A fitted model's guesses (not first-principles results).

CuMg₅Mo₂O₁₀Sb [#6] by ML-r²SCAN+U+rVV10 => shear modulus 63 GPa